Output of a DFT surrogate.

Compound  Symmetry  Case  Method  Diffusion barrier [eV]
rhombohedral Pb2Li2Te3  R-3m  vacancy-mediated Li self-diffusion, ion charge: -2, path: the easiest  ML-r²SCAN+rVV10 on a learned potential's paths  0.59
hexagonal C10Re8O3  P6/mmm  vacancy-mediated O self-diffusion, path: the easiest  ML-r²SCAN on a learned potential's paths  3.16
CoBi8Se8  Pnma  Se migration by the interstitial mechanism, path: the easiest  ML-r²SCAN on a learned potential's paths  0.50
triclinic NiZn3NbO5  P1  vacancy-mediated O self-diffusion, path: the easiest  ML-r²SCAN on a learned potential's paths  1.11
orthorhombic ZnWSi  Pnma  Zn hopping between interstitial positions, path: the easiest  ML-r²SCAN on a learned potential's paths  0.45
trigonal ZnN2  P-3m1  vacancy-mediated N self-diffusion, ion charge: -2, path: the easiest  ML-r²SCAN+U+rVV10 on a learned potential's paths  0.85
tetragonal Rh4Sc  I4/m  vacancy-mediated Rh self-diffusion, path: the easiest  ML-r²SCAN on a learned potential's paths  1.57
monoclinic FeTe3O7Br  P21/c  vacancy-mediated Br self-diffusion, ion charge: 2, path: the easiest  ML-HSE06 on a learned potential's paths  1.28
Sr5Al3Ga2Si25N35O10  P2  Sr migration by the vacancy mechanism, charge: 2, path: the easiest  ML-HSE06 on a learned potential's paths  2.35
cubic CdCa3Te4  P-43m  Ca hopping between interstitial positions, ion charge: 2, path: the easiest  ML-HSE06 on a learned potential's paths  0.56
tetragonal Ra3GeO5  I4/mcm  vacancy-mediated Ra self-diffusion, ion charge: 2, path: the easiest  ML-HSE06 on a learned potential's paths  1.13
cubic Sc5Al3O12  Ia-3d  Al hopping between interstitial positions, ion charge: 3, path: the easiest  ML-r²SCAN on a learned potential's paths  1.68